## Sr6Ge2ON (space group F-43m), O migration by the vacancy mechanism, path: the easiest
ML-r2SCAN+U on a learned potential's paths results
migration barrier: 2.61 eV

## C5H5AuClOP (space group Fdd2, no. 43), chlorine vacancy (Vac_{Cl}) diffusion, ion charge: 3, path: the easiest
ML-r2SCAN on a learned potential's paths results
migration barrier: 0.80 eV

## Ca2Pt2In (space group C2/c), Ca migration by the vacancy mechanism, path: the easiest
ML-r2SCAN on a learned potential's paths results
migration barrier: 0.99 eV

## MgCl2 (space group R-3m, no. 166), chlorine vacancy (Vac_{Cl}) diffusion, ion charge: -1, path: the easiest
ML-HSE06 on a learned potential's paths results
migration barrier: 0.64 eV

## BaMn(CO3)2 (space group R-3), C migration by the vacancy mechanism, charge: 2, path: the easiest
ML-HSE06 on a learned potential's paths results
migration barrier: 1.33 eV

## Mo2Ag4O9 (space group P-1, no. 2), oxygen vacancy (Vac_{O}) diffusion, path: the easiest
ML-r2SCAN on a learned potential's paths results
migration barrier: 0.55 eV

## Be3MgSe4 (space group R3m, no. 160), magnesium vacancy (Vac_{Mg}) diffusion, ion charge: 2, path: the easiest
ML-r2SCAN on a learned potential's paths results
migration barrier: 0.81 eV

## SnCaS3 (space group Imma, no. 74), calcium vacancy (Vac_{Ca}) diffusion, ion charge: 2, path: the easiest
ML-r2SCAN on a learned potential's paths results
migration barrier: 0.98 eV

## CaPbGeO5 (space group C2/c), Pb migration by the interstitial mechanism, charge: 2, path: the easiest
ML-r2SCAN on a learned potential's paths results
migration barrier: 0.44 eV

## IrNaSe2 (space group P-3m1, no. 164), selenium vacancy (Vac_{Se}) diffusion, ion charge: 2, path: the easiest
ML-r2SCAN+rVV10 on a learned potential's paths results
migration barrier: 1.71 eV

## SnFeAg2Se4 (space group I-42m, no. 121), silver vacancy (Vac_{Ag}) diffusion, ion charge: 1, path: the easiest
ML-HSE06 on a learned potential's paths results
migration barrier: 0.47 eV

## La4B2CI6 (space group C2/m), La migration by the interstitial mechanism, path: the easiest
ML-r2SCAN+rVV10 on a learned potential's paths results
migration barrier: 1.21 eV

## MgGe2O5 (space group Cmcm, no. 63), magnesium vacancy (Vac_{Mg}) diffusion, ion charge: 2, path: the easiest
ML-HSE06 on a learned potential's paths results
migration barrier: 1.30 eV

## RaO (space group P4/nmm, no. 129), radium vacancy (Vac_{Ra}) diffusion, ion charge: 2, path: the easiest
ML-r2SCAN+rVV10 on a learned potential's paths results
migration barrier: 1.03 eV

## SrK2O2 (space group P-3m1, no. 164), strontium vacancy (Vac_{Sr}) diffusion, ion charge: 3, path: the easiest
ML-r2SCAN on a learned potential's paths results
migration barrier: 1.37 eV

## layered perovskite Nb2Sr2O7 (space group Cmc21, no. 36), strontium vacancy (Vac_{Sr}) diffusion, ion charge: 2, path: the easiest
ML-r2SCAN on a learned potential's paths results
migration barrier: 2.42 eV

## AuNaO2 (space group Cmcm, no. 63), gold vacancy (Vac_{Au}) diffusion, ion charge: 2, path: the easiest
ML-HSE06 on a learned potential's paths results
migration barrier: 1.27 eV

## SeO (space group C2, no. 5), migration of the oxygen interstitial, ion charge: 2, path: the easiest
ML-HSE06 on a learned potential's paths results
migration barrier: 0.58 eV

## MoZn3N4 (space group Pmn21, no. 31), zinc vacancy (Vac_{Zn}) diffusion, ion charge: 2, path: the easiest
ML-r2SCAN on a learned potential's paths results
migration barrier: 1.21 eV

## CuB2O4 (space group C2/c, no. 15), boron vacancy (Vac_{B}) diffusion, ion charge: 2, path: the easiest
ML-r2SCAN on a learned potential's paths results
migration barrier: 2.04 eV

## SnCd3Ge2SbAs2P3 (space group Cc, no. 9), antimony vacancy (Vac_{Sb}) diffusion, path: the easiest
ML-HSE06 on a learned potential's paths results
migration barrier: 1.17 eV

## LaCuO2 (space group R-3m), Cu migration by the vacancy mechanism, charge: 1, path: the easiest
ML-HSE06 on a learned potential's paths results
migration barrier: 1.59 eV

## TiGa2ZnO6 (space group Pna21, no. 33), oxygen vacancy (Vac_{O}) diffusion, ion charge: -2, path: the easiest
ML-HSE06 on a learned potential's paths results
migration barrier: 0.80 eV

## BONH2 (space group Cc, no. 9), oxygen vacancy (Vac_{O}) diffusion, ion charge: -2, path: the easiest
ML-r2SCAN on a learned potential's paths results
migration barrier: 1.91 eV